Machine-learning estimates, not calculations

ML-estimated r²SCAN+rVV10 run on Cu3Sn(001)/La2O2Se(0001) junction (remark: this method failed a lab check: work of separation) finished: work of separation = 0.6 J/m²
ML-estimated r²SCAN+rVV10 run on Nb4N5(001)/TiN(100) junction finished: work of separation = 2 J/m²
ML-estimated r²SCAN+rVV10 run on hexagonal Co(0001)/B2O3(01-11) junction (remark: this method failed a lab check: work of separation) finished: work of separation = 0.4 J/m²
ML-estimated r²SCAN+rVV10 run on Pm-3m TaIr3(100) on Pm-3m RbGeI3(100) (remark: this method failed a lab check: work of separation) finished: work of separation = 1.7 J/m²
ML-estimated r²SCAN+rVV10 run on Pt(111) on MgB2(10−11) (aluminium diboride structure) (remark: this method has passed no lab check, and failed one on pairs that react) finished: work of separation = 3.9 J/m²
ML-estimated r²SCAN+rVV10 run on Pmmn Cu3Ge(001) on Fm-3m ScSb(100) finished: work of separation = 1.6 J/m²
ML-estimated r²SCAN+rVV10 run on I4/mcm Ta2Si(101) on Pbca ZnSb(010) (remark: this method failed a lab check: work of separation) finished: work of separation = 2.4 J/m²
ML-estimated r²SCAN+rVV10 run on GaBO3(10-14)/OsSi(100) junction finished: work of separation = 1.4 J/m²
ML-estimated r²SCAN+rVV10 run on CaS(100)/CoAsS(010) junction finished: work of separation = 0.7 J/m²
ML-estimated r²SCAN+rVV10 run on Au(110)/Mo3Ga(110) junction finished: work of separation = 4 J/m²
ML-estimated r²SCAN+rVV10 run on Im-3m Nb(110) on P6/mmm ThNi2(10-11) finished: work of separation = 3.3 J/m²
ML-estimated r²SCAN+rVV10 run on Pd(110)/Cu2CdSnTe4(101) junction (remark: this method failed a lab check: work of separation) finished: work of separation = 2.7 J/m²
ML-estimated r²SCAN+rVV10 run on Pt2Si(101)/Co2FeSi(111) junction finished: work of separation = 4.6 J/m²
ML-estimated r²SCAN+rVV10 run on GeS(100)/CaMg2N2(0001) junction finished: work of separation = 0.6 J/m²
ML-estimated r²SCAN+rVV10 run on Pt(111) on top of shcherbinaite-type V2O5(001) (remark: this method failed a lab check: a work of adhesion's change between two substrates) finished: work of separation = 0.7 J/m²
ML-estimated r²SCAN+rVV10 run on Ir(111) on TaB(111) (CrB structure) (remark: this method has passed no lab check, and failed one on pairs that react) finished: work of separation = 5.2 J/m²
ML-estimated r²SCAN+rVV10 run on I4/mcm CuAl2(110) on Pm-3m YPt3(110) finished: work of separation = 4.9 J/m²
ML-estimated r²SCAN+rVV10 run on Al(111) on top of scheelite-type CaMoO4(112) (remark: this method failed a lab check: a work of adhesion's change between two substrates) finished: work of separation = 0.6 J/m²
ML-estimated r²SCAN+rVV10 run on Nb(110) on MoN(10−11) (δ-MoN structure) (remark: this method has passed no lab check, and failed one on pairs that react) finished: work of separation = 4.3 J/m²
ML-estimated r²SCAN+rVV10 run on AlGaN2(010) [wurtzite (10-10)]/Cu2CdSiS4(110) junction finished: work of separation = 0.8 J/m²
ML-estimated r²SCAN+rVV10 run on Pnma Ni3B(001) on I41/amd WB(001) finished: work of separation = 4.9 J/m²
ML-estimated r²SCAN+rVV10 run on Nb(111)/YP(100) junction finished: work of separation = 2.2 J/m²
ML-estimated r²SCAN+rVV10 run on OsSi(110)/Ag2MoO4(110) junction finished: work of separation = 2.3 J/m²
ML-estimated r²SCAN+rVV10 run on ZrPtGe(100)/MgGeP2(110) junction (remark: this method failed a lab check: work of separation) finished: work of separation = 2.6 J/m²
ML-estimated r²SCAN+rVV10 run on Ba3V2O8(01-12)/TlBr(110) junction finished: work of separation = 0.7 J/m²
ML-estimated r²SCAN+rVV10 run on TiO2(101) (I4_1/amd)/Cs2ZrCl6(110) junction finished: work of separation = 0.3 J/m²
ML-estimated r²SCAN+rVV10 run on W(110) on top of molybdenum disilicide-type MoSi2(110) (remark: this method has passed no lab check, and failed one on pairs that react) finished: work of separation = 5 J/m²
ML-estimated r²SCAN+rVV10 run on ErAs(100)/Si3Ge(210) [diamond structure (310)] junction (remark: this method failed a lab check: work of separation) finished: work of separation = 1.2 J/m²
ML-estimated r²SCAN+rVV10 run on Fm-3m Co2MnGa(110) on P4/nmm LaOF(100) (remark: this method failed a lab check: work of separation) finished: work of separation = 1.5 J/m²
ML-estimated r²SCAN+rVV10 run on R32 Ni3Se2(10-11) on I4/mmm TiAl3(001) finished: work of separation = 2.6 J/m²
ML-estimated r²SCAN+rVV10 run on SrAg5(10-10)/V(100) junction finished: work of separation = 2.5 J/m²
ML-estimated r²SCAN+rVV10 run on Fm-3m InTe(111) on P63/mmc BaAgP(0001) (remark: this method failed a lab check: work of separation) finished: work of separation = 0.9 J/m²